# Properties predicted by machine learning for real and hypothetical materials (not first-principles results)

crystal & symmetry & system & functional & surface energy σ [J m-2] \\
\hline
monoclinic Zr3Bi(PO4)3 (11-1) surface & Cc & - & ML-r2SCAN & 0.7 \\
La2Ni7 & R-3m & (0001) surface & ML-PBEsol & 1.4 \\
Mg3B6C8 & P21/c & (10-1) surface & ML-r²SCAN+rVV10 & 1.7 \\
hexagonal Zr5In3 (10-12) surface & P6_3/mcm & - & ML-r2SCAN & 1.5 \\
cubic Fe3Sn (110) surface & Pm-3n & - & ML-r2SCAN & 1.5 \\
orthorhombic Mg2ScIn2BS8 (100) surface & Imma & - & ML-r²SCAN+rVV10 & 0.6 \\
triclinic Na2BiSbS4 (011) surface & P-1 & - & ML-r²SCAN+rVV10 & 0.4 \\
rhombohedral La2MgZn3 (21-31) surface & R-3m & - & ML-r²SCAN+rVV10 & 1.1 \\